Estimated by a model fitted to DFT

Nb2Se(001) (C2/m)/In(110) (I4/mmm) stack | ML-r2SCAN+rVV10 | ideal work of separation (W_sep) 0.9 J/m2
SrIn2P2(0001) (P63/mmc)/BaMg2Bi2(0001) (P-3m1) stack | ML-r2SCAN+rVV10 | ideal work of separation (W_sep) 1 J/m2
P63/mmc Ti3Al(0001) on Fm-3m SrS(100) | ML-r2SCAN+rVV10 (remark: this method failed a lab check: work of separation) | ideal work of separation (W_sep) 1.1 J/m2
LuRh2(111) (Fd-3m)/Na3As(10-10) (P63/mmc) stack | ML-r2SCAN+rVV10 (remark: this method failed a lab check: work of separation) | ideal work of separation (W_sep) 1.7 J/m2
Ni(111) deposited on KBr(001) | ML-r2SCAN+rVV10 (remark: this method failed a lab check: a work of adhesion's change between two substrates) | separation work 0.5 J/m2
In2Ge2O7(010) (C2/m)/AcOCl(001) (P4/nmm) stack | ML-r2SCAN+rVV10 | ideal work of separation (W_sep) 1 J/m2
Ru(10-10) (P63/mmc)/Pd3Te2(110) (Cmcm) stack | ML-r2SCAN+rVV10 | ideal work of separation (W_sep) 3.2 J/m2
Co(0001) on MoO2(−101) (tugarinovite structure) | ML-r2SCAN+rVV10 (remark: this method has passed no lab check, and failed one on pairs that react) | separation work 2 J/m2
Ir(111) (Fm-3m)/V3Si(100) (Pm-3n) stack | ML-r2SCAN+rVV10 | ideal work of separation (W_sep) 5.8 J/m2
BaS3(100) (P-421m)/Se(10-10) (P3121) stack | ML-r2SCAN+rVV10 | ideal work of separation (W_sep) 0.3 J/m2
P63/mmc PtSb(10-10) on I-43d Y2C3(100) | ML-r2SCAN+rVV10 | ideal work of separation (W_sep) 1.9 J/m2
YSi(111) (Cmcm)/CaO2H2(0001) (P-3m1) stack | ML-r2SCAN+rVV10 (remark: this method failed a lab check: work of separation) | ideal work of separation (W_sep) 0.7 J/m2
Pd4Se(100) (P-421c)/Hf5Ge3(10-10) (P63/mcm) stack | ML-r2SCAN+rVV10 | ideal work of separation (W_sep) 4.8 J/m2
TaN(10-10) (P-62m)/Sn(100) (I41/amd) stack | ML-r2SCAN+rVV10 | ideal work of separation (W_sep) 2.5 J/m2
P63/mcm Hf5Si3(10-10) on I-42d ZnSnP2(110) | ML-r2SCAN+rVV10 (remark: this method failed a lab check: work of separation) | ideal work of separation (W_sep) 2.8 J/m2
Pm-3m NbO(100) on Pm-3m YbIn(100) | ML-r2SCAN+rVV10 | ideal work of separation (W_sep) 2.6 J/m2
HfW2(111) (Fd-3m)/InSe(0001) (P-6m2) stack | ML-r2SCAN+rVV10 (remark: this method failed a lab check: work of separation) | ideal work of separation (W_sep) 2.3 J/m2
ZnS(111)A (F-43m)/Li2Se(111) (Fm-3m) stack | ML-r2SCAN+rVV10 | ideal work of separation (W_sep) 0.6 J/m2
ThP(100) (Fm-3m)/Cu2O(110) (Pn-3m) stack | ML-r2SCAN+rVV10 (remark: this method failed a lab check: work of separation) | ideal work of separation (W_sep) 2.1 J/m2
TiSi2(001) (Cmcm)/CuAlO2(10-10) (P63/mmc) stack | ML-r2SCAN+rVV10 (remark: this method failed a lab check: work of separation) | ideal work of separation (W_sep) 0.9 J/m2
V(110) deposited on ReO3(110) | ML-r2SCAN+rVV10 (remark: this method has passed no lab check, and failed one on pairs that react) | separation work 3.8 J/m2
Bi3Se4(0001) (R-3m)/NbN(10-10) (P-6m2) stack | ML-r2SCAN+rVV10 | ideal work of separation (W_sep) 0.3 J/m2
MoTe2(001) (P21/m)/InTe(100) (Fm-3m) stack | ML-r2SCAN+rVV10 | ideal work of separation (W_sep) 0.4 J/m2
HfGe2(021) (Cmcm)/NaN3(11-20) (R-3m) stack | ML-r2SCAN+rVV10 (remark: this method failed a lab check: work of separation) | ideal work of separation (W_sep) 0.4 J/m2